Within ML-r2SCAN+rVV10, CsInO [Cmce] is found to have an ε2^inter(0.5 eV) of 5.2. Within ML-r²SCAN, Lu3Ni4Ir3 [Cmmm] is found to have a magnitude of the spin polarisation of the Fermi-level density of states of 16.6 %. Hf3Co8Au [P3m1] was studied in ML-r²SCAN, where its mass per unit volume equals 12.4 g cm⁻³. Within ML-r²SCAN, the (01-11) CaMg3Se4 surface [P-3m1] is found to have an estimated surface band gap of 2.72 eV. Within ML-r²SCAN, Ca3BaMg4 [P4/mmm] is found to have an elastic tensor component C66 of 22.5 GPa. Hf7Ti2O9 [Pn-3] was studied in ML-r2SCAN+U, where its DOS(EF) equals 0.141 per eV per atom. HoSiAl [P-62m] was studied in ML-r²SCAN, where its bulk modulus of elasticity equals 94 GPa. CuTiO3 (copper(II) titanate) [R-3] was studied in ML-r2SCAN+U shifted to the HSE06 gap, where its refractive index n in the crystallographic c direction at λ = 589 nm equals 2.30. Li3LuP2 [P-3m1] was studied in ML-r²SCAN, where its effective mass of electrons in the (001) plane equals 0.287 m_e. Within ML-r2SCAN+rVV10, Rb2HfCl6 (rubidium hexachlorohafnate) [Fm-3m] is found to have a frequency of the uppermost LO branch as q → 0 of 335 cm^-1. MgGa4Pd6RuAu7 [R-3m] was studied in ML-r²SCAN, where its ε1 at 633 nm equals -7.9. Pm-3m ScRh3(100) on Ibam Ti6Ge5(011) was studied in ML-r2SCAN+rVV10, where its contact potential equals 0.96 eV. KZr3ScGa2P5 [Pbcm] was studied in ML-r²SCAN, where its visible light transmittance of a 10 nm film equals 31.7 %. K2PdWO4 [P4/ncc] was studied in ML-r²SCAN, where its r2SCAN gap without SOC equals 0.87 eV. Within ML-r2SCAN+rVV10 and HSE06, Eu4OI6 [P63mc] is found to have a magnitude of dh of 1.27 pC/N. Within ML-r²SCAN, the (010) Cs2KVP4O13 surface [Cc] is found to have an energy of occupied surface states above the valence band maximum of 0.291 eV. S(P) in SrAgP [P63/mmc] was studied in ML-r2SCAN with HSE06 band edges (remark: further charges may be stable), where its acceptor level (-/0) below Ec equals 0.05 eV. PbAlTeO6 [Pmm2] was studied in ML-r²SCAN, where its elastic tensor component C33 equals 231 GPa. C3H4F2CuN2S [P21/c] was studied in ML-r2SCAN+rVV10, where its Young modulus equals 31.8 GPa. Within ML-r²SCAN, CuZrBi [P4/nmm] is found to have an elastic tensor component C44 of 19.3 GPa. Within ML-r²SCAN, CdNi6RhN2 [Fm-3m] is found to have an elastic tensor component C44 of 58.4 GPa. Within ML-r2SCAN with HSE06 band edges, the ScPd/4H-SiC(0001) metal-semiconductor junction (remark: this method failed a lab check) is found to have an EF − Ev at the interface of 1.77 eV. Ta2Ru5CuB2 [P4/mbm] was studied in ML-r²SCAN, where its absorption cross section per unit volume of a small sphere in water from 700 to 1350 nm equals 4.01 μm²/μm³. Y2Mg6Sc3 [P-62m] was studied in ML-r²SCAN, where its crystal binding energy relative to isolated atoms equals 2.76 eV/atom.